# Output of a DFT surrogate for possibly hypothetical materials (not calculations)

## tetragonal TmOI(001)/cubic BaO(100) heterointerface
ML-r²SCAN+rVV10 with HSE06 band edges results
remark: 4f levels left out
valence band offset of the film with respect to the substrate: -2.25 eV

## Co3Pd in P-6m2, hexagonal, neutral Pd vacancy defect (VPd), Pd-rich
ML-DFT (r2SCAN) results
defect formation enthalpy ΔH_f: 1.50 eV

## MgMnW(PO4)3 in Cc, monoclinic
ML-PBEsol+U results
static dielectric constant: 10.6

## Ag3YMg2O6(20-1) surface in C2/m, monoclinic
ML-DFT (r2SCAN) results
work function φ: 5.43 eV

## tetragonal WO3(001) contacted by trigonal ZrTe2(0001)
ML-r²SCAN+rVV10 with HSE06 band edges results
remark: this method failed a lab check
Schottky barrier height for electrons: -0.26 eV

## Ba2PtMnBi2 in Pmc2_1, orthorhombic
ML-r²SCAN+rVV10 results
shear modulus μ: 21.2 GPa

## HfW3Al4 in Pm-3m, cubic
ML-DFT (r2SCAN) results
estimated electronic band gap: 0.00 eV

## Sr7Sn3N2(010) surface in Cmmm, orthorhombic
ML-DFT (r2SCAN) results
H adsorption energy (r2SCAN): -0.50 eV

## Ca2GaPN4 in Pc, monoclinic
ML-DFT (r2SCAN) results
shear modulus μ: 64 GPa

## a-Ge0.9B0.1O0.43N1.01/4H-SiC interface
ML-r²SCAN with hybrid band edges results
remark: a learned potential made the glass; this method failed a lab check
conduction-edge offset (barrier for electrons): -0.13 eV

## TaSi2 on GaP(110)
ML-DFT (r2SCAN) results
interfacial energy: 1.52 J/m2

## GaP(100) with a VNi3 overlayer
ML-r²SCAN with HSE06 band edges results
remark: this method failed a lab check
Schottky barrier height for electrons: 1.23 eV